# Values estimated by a neural network for materials that may not exist (not calculations)

When Cs3KBe3O5 (C2/c) is calculated with ML-r2SCAN, the integrated intensity of the strongest infrared absorption band is 1619 km/mol. We ran ML-r2SCAN on Tm5As2O10Cl (C2/m) and found that its integrated intensity of the strongest infrared absorption band is 1770 km/mol. We ran ML-r²SCAN+rVV10 and r²SCAN on LaMg3Zr3AsSe13 (Cc) and found that its integrated intensity of the strongest infrared absorption band is 855 km/mol. We ran ML-r²SCAN and HSE06 on RbCu3BiRu3IF24 (P-1) and found that its integrated intensity of the strongest infrared absorption band is 1908 km/mol.